Estimates, from a fitted model

For each compound: ML-estimated volume per atom [Å³]; ML-estimated Young's modulus [gigapascals]; ML-estimated formation enthalpy [eV/atom]; ML-estimated melting point [K]; ML-estimated characteristic Debye temperature [K]
Zr2NbPb, 21.3 100 -0.33 1800 188
BaSc2MgO5, 13.09 181 -3.54 2100 508
In2Sb2Ti16C4Se7N2, 15.33 181 -1.16 1900 397
Bi3H6C3Te3O14, 13.69 38.2 -1.12 720 229
TbGa4Co, 16.97 152 -0.51 1300 360
GaCoRhPd, 13.48 172 -0.39 1400 314
SiH5N6ClO4, 11.31 22.7 -0.59 390 313
SiP2H16C6I2, 13.18 11.7 -0.18 350 198
K2NaBSb2, 33.1 21.2 -0.33 790 171
hexagonal Pr0.25Y0.75 (P63/mmc), 33.1 52 -0.08 1400 202
SmSi2Fe3, 14.66 207 -0.49 1700 447
tetragonal BaMo4As2O16 (I-42m), 14.57 60 -1.99 950 300
Bi2ZnPtO6, 13.06 115 -1.17 1300 278
Sr2MnRhO6, 11.83 148 -2.22 1800 411
Cu2Bi2Se3O2, 18.84 62 -0.63 1000 199
Cr1.5Fe0.5ReO6, 10.39 235 -1.96 1600 557